Output of a DFT surrogate for possibly hypothetical materials (not simulated directly).

When LaCoIn5 in P4/mmm is calculated with ML-DFT (r2SCAN), the longitudinal sound velocity is 3.90 km s⁻¹.

When Gd3MnI3 in P21/m is calculated with ML-r2SCAN+rVV10, the longitudinal sound velocity is 2.74 km s⁻¹.